Rough figures, taken from calculations and perturbed at random

A F-for-O substitution neighboring a Ti-for-Mg substitution in B1 magnesium monoxide was studied in approximate HSE06 (remark: at or just beyond a band edge in HSE06), where its transition level above valence band (0/-1) equals 6.9 eV. Within approximate HSE06, a Mg-for-Zr substitution neighboring a Sr-for-Zr substitution in monoclinic zirconium(IV) oxide (remark: the host may rearrange around Mg_Zr–Sr_Zr(-2)) is found to have a binding energy (positive if they attract) (Mg_Zr(0) + Sr_Zr(-2) → Mg_Zr–Sr_Zr(-2)) of 1.07 eV. An Al-for-Ti substitution neighboring a F-for-O substitution in rutile (titanium(IV) oxide) was studied in approximate HSE06 (remark: sensitive to the host's soft mode), where its transition level above valence band (0/-1) equals 3.44 eV. Al on Hf's site next to Ga on Hf's site in HfZrO4 [Pc] (an ordered alloy) was studied in approximate HSE06 (remark: some electrons of Al_Hf–Ga_Hf(-4) may be the host's own; Al_Hf–Ga_Hf(-4) may not be converged; some electrons of Ga_Hf(-3) may be the host's own; the host may rearrange around Ga_Hf(-3)), where its binding energy (positive if they attract) (Al_Hf(-1) + Ga_Hf(-3) → Al_Hf–Ga_Hf(-4)) equals 0.04 eV. Within approximate HSE06, diffusion of interstitial Ga in α-quartz silicon(IV) oxide [P3221, no. 154] (charge state +3) is found to have a migration barrier (along [0 0 1]) of 0.04 eV. Diffusion of interstitial Br in ordered zinc-blende InGaAs2 [P-4m2, no. 115] (charge state -1) was studied in approximate r2SCAN, where its migration barrier (within the (0 0 1) plane) equals 1 eV. Within approximate r2SCAN, diffusion of interstitial In in diamond-cubic germanium [Fd-3m, no. 227] (charge state +1) is found to have a migration barrier (in all three dimensions) of 1.03 eV. Diffusion of Cd-site Ti via Cd vacancies in zinc-blende cadmium(II) telluride [F-43m, no. 216] (charge state 0) was studied in approximate HSE06, where its migration barrier (in all three dimensions) equals 1.58 eV. Within approximate HSE06, a Sn-for-Ga substitution neighboring the N self-interstitial in wurtzite gallium mononitride is found to have a binding energy (positive if they attract) (between neutral defects) of 1.21 eV. Within approximate r2SCAN, diffusion of Zn-site Li via Zn vacancies in wurtzite zinc monoxide [P63mc, no. 186] (charge state -3) (remark: The guest and the vacancy have formal charges of one sign, so they may repel, and be kept together only by the definition) is found to have a migration barrier (within the (0 0 1) plane) of 0.66 eV. Al on Hf's site next to Nb on Hf's site in monoclinic HfO2 [P21/c] was studied in approximate HSE06, where its binding energy (positive if they attract) (between neutral defects) equals 3.4 eV. Within approximate HSE06, a Si-for-Al substitution neighboring an Al vacancy defect in corundum (aluminum(III) oxide) (remark: Si_Al–v_Al(+2) can rearrange into a lower defect; the host may rearrange around Si_Al–v_Al(+2); Si_Al–v_Al can rearrange into a lower defect; the host may rearrange around v_Al(+1); v_Al can rearrange into a lower defect) is found to have a binding energy (positive if they attract) (Si_Al(+1) + v_Al(+1) → Si_Al–v_Al(+2)) of 0.5 eV. Within approximate HSE06, a Ge-for-Al substitution neighboring a Zr-for-Al substitution in wurtzite aluminium nitride [P63mc, no. 186] is found to have a binding energy (positive if they attract) (Fermi level at mid-gap) of -0.56 eV. Within approximate r2SCAN, diffusion of interstitial Na in zinc-blende gallium(III) antimonide [F-43m, no. 216] (charge state +1) is found to have a migration barrier (in all three dimensions) of 1.16 eV. Hf on In's site next to a vacancy of O in bixbyite In2O3 [Ia-3] was studied in approximate HSE06, where its binding energy (positive if they attract) (between neutral defects) equals -0.41 eV. A C-for-Si substitution neighboring a Si vacancy defect in beta-trisilicon tetranitride [P63/m, no. 176] was studied in approximate HSE06 (remark: C_Si–v_Si(+1) can rearrange into a lower defect; the host may rearrange around C_Si–v_Si(+1); C_Si–v_Si can rearrange into a lower defect; v_Si can rearrange into a lower defect), where its binding energy (positive if they attract) (C_Si(+1) + v_Si(0) → C_Si–v_Si(+1)) equals 2.7 eV. Within approximate HSE06, a F-for-O substitution neighboring a Ge vacancy defect in rutile germanium(IV) oxide [P42/mnm, no. 136] (remark: the host may rearrange around F_O–v_Ge(0); F_O–v_Ge can rearrange into a lower defect; the host may rearrange around v_Ge(-1); v_Ge can rearrange into a lower defect) is found to have a binding energy (positive if they attract) (F_O(+1) + v_Ge(-1) → F_O–v_Ge(0)) of 1.8 eV. Within approximate HSE06, a Nb-for-Sn substitution neighboring an O vacancy defect in rutile tin(IV) oxide [P42/mnm, no. 136] is found to have a transition level below conduction band (+3/+1) of 0.53 eV. Diffusion of interstitial N in rock-salt titanium(IV) carbide [Fm-3m, no. 225] was studied in approximate r2SCAN, where its migration barrier (in all three dimensions) equals 3.61 eV. Hf on Al's site next to a vacancy of La in rhombohedral LaAlO3 [R-3c] was studied in approximate HSE06, where its binding energy (positive if they attract) (Hf_Al(+1) + v_La(-3) → Hf_Al–v_La(-2)) equals 0.82 eV. A N-for-O substitution in hafnon (hafnium(IV) silicate) was studied in approximate HSE06, where its transition level above valence band (+1/0) equals 1.33 eV. Within approximate HSE06, O on P's site next to a vacancy of P in zinc-blende GaP [F-43m] (remark: the host may rearrange around O_P–v_P(0); O_P–v_P can rearrange into a lower defect; v_P can rearrange into a lower defect) is found to have a binding energy (positive if they attract) (O_P(+1) + v_P(-1) → O_P–v_P(0)) of 1.18 eV. Within approximate HSE06, a Re-for-W substitution neighboring a H interstitial defect in 2H-tungsten(IV) selenide (remark: the donor level of Re_W is probably too deep) is found to have a binding energy (positive if they attract) (Re_W(0) + H_i(0) → Re_W–H_i(0)) of 0.53 eV. Within approximate HSE06, S on P's site next to a vacancy of P in zinc-blende InP [F-43m] (remark: the host may rearrange around S_P–v_P(0)) is found to have a binding energy (positive if they attract) (between neutral defects) of 1.52 eV.